Formula; Theory; Remark; Young's modulus [GPa]
amorphous Ca30N34H36 (at.%, 2.274 g/cm3); ML-r2SCAN+rVV10; a learned potential made the glass; 85
amorphous (SiO2)0.682(B2O3)0.087(ZrO2)0.162(Na2O)0.069; ML-r2SCAN+rVV10; a learned potential made the glass; 57
amorphous Sr0.33Si0.27La0.27Al0.13O0.7N0.51; ML-r2SCAN+rVV10; a learned potential made the glass; 81
amorphous Ge13As10Se77 (at.%); ML-r2SCAN+rVV10; a learned potential made the glass; 13.0
amorphous B47Hf53; ML-DFT-r2SCAN; "a learned potential made the glass; the modulus is about 15% above a fully relaxed glass's"; 187
amorphous SiO2–SnO2 (69 mol% SiO2, 31 mol% SnO2); ML-r2SCAN+rVV10; a learned potential made the glass; 69
amorphous Ag28Ta25Ge22Se25 (at.%); ML-r2SCAN+rVV10; a learned potential made the glass; 61
amorphous ZnO–Ga2O3–SnO2–In2O3 (84.8 mol% ZnO, 5.4 mol% Ga2O3, 6.5 mol% SnO2, 3.3 mol% In2O3); ML-r2SCAN+rVV10; a learned potential made the glass; 97